Estimates from a network trained on simulations for possibly hypothetical materials (not simulated directly):

compound; space group; theory; remark; result
AlGaSb (Al fraction 0.8125)/Al₀.₆₈₇₅Ga₀.₃₁₂₅As₀.₂₅Sb₀.₇₅ heterostructure grown on GaSb(001); -; ML-HSE06 with spin–orbit coupling; this method failed a lab check; conduction band step from the first layer to the second layer -0.1 eV
AgMg(110) deposited on silicon nitride (101̄0) (β-silicon nitride type); -; ML-r2SCAN+rVV10; this method failed a lab check; ideal work of separation 2.0 J m⁻²
ZnFeO₂; P3₂21; ML-HSE; -; predicted band gap 1.4 eV
Mg₃WO₆; R3; ML-r²SCAN; without LO-TO splitting; highest phonon wavenumber at q = 0 (without LO–TO splitting) 823 1/cm